Machine-learned estimates follow: all values approximate what the named method would give, and none is a calculation or measurement. Some random noise has been added.

The value we adopt for the ML-predicted HSE06 binding energy (positive if they attract) (between neutral defects) of the vacancy–Be complex (V_Si–Be_Si) in zinc blende SiGe (F-43m, ordered mixed crystal) is 0.8 eV.
The entry for a Mg atom occupying a Ge lattice site adjacent to C at an interstitial site (Mg_Ge–C_i) in zinc-blende Si0.5Ge0.5 (alloy in an ordered configuration) records the ML-predicted HSE06 binding energy (positive = bound) for neutral defects as 2.5 eV.
Question: For a defect pair of magnesium at a substitutional site and tin at a substitutional site (Mg_Ge–Sn_Ge) in α-Ge, what is the binding energy Eb (positive means attraction) for neutral pair from neutral constituents in ML-predicted HSE06? Answer: 0.6 eV.
The ML-predicted HSE06 data give the binding energy (positive if they attract) (between neutral defects) for interstitial Cr next to interstitial Cu in diamond-cubic Ge (Fd-3m) as about 0.61 eV.
Evaluating the pairing energy (energy cost of separating the pair) for neutral defects for a molybdenum–silver defect pair (Mo_Si–Ag_Si) in diamond cubic Si (Fd-3m, #227) with ML-predicted HSE06 gives 0.8 eV.
Evaluating the binding energy (positive if they attract) (between neutral defects) for a defect pair of a Pt-on-Si substitution and a Ca-on-Si substitution (PtSi–CaSi) in zinc blende Si₀.₅Ge₀.₅ (chemically ordered alloy) with ML-predicted HSE06 gives about 0.7 eV.
